Approximate values from a learned model for possibly hypothetical materials (not first-principles results)

According to ML-r²SCAN, U2Ru2N (P4/mbm) has a Debye temperature of 229 K.

According to ML-r²SCAN, TiFe3CuNiN4 (P-1, #2) has a Debye temperature of 492 K.

At the ML-r²SCAN level, La4C2N5 (C2/m, #12) shows a Debye temperature of 416 K.

According to ML-r2SCAN+rVV10, GaSn2Sb3 (I4/mmm) has a Debye temperature of 236 K.

According to ML-r²SCAN, K2NaRhBr6 (P-1, #2) has a Debye temperature of 164 K.

According to ML-r²SCAN, MgRh6Bi (P4/mmm, #123) has a Debye temperature of 345 K.

At the ML-r²SCAN level, Ba3Sn2TiO9 (P-3m1, #164) shows a Debye temperature of 541 K.

According to ML-r²SCAN, Mg2CuAg3 (P4mm) has a Debye temperature of 248 K.

At the ML-r²SCAN level, BaMg5ZnSn5Ir (Cmmm, #65) shows a Debye temperature of 225 K.

At the ML-r²SCAN level, CaLa2SnC (P4/mmm, #123) shows a Debye temperature of 316 K.

According to ML-r2SCAN+U, SrMn(AsO4)2 (C2/m, #12) has a Debye temperature of 463 K.

According to ML-r²SCAN, HfTi2Ni3Bi3N3 (P4/nmm) has a Debye temperature of 251 K.

According to ML-r²SCAN, ScTiZnCo3 (P-43m, #215) has a Debye temperature of 435 K.

According to ML-r²SCAN, Ca2LaTaO6 (P2_1, #4) has a Debye temperature of 460 K.

According to ML-r²SCAN, HfLaMg2 (P4mm, #99) has a Debye temperature of 244 K.

At the ML-r²SCAN level, PdCuGa (Cm) shows a Debye temperature of 285 K.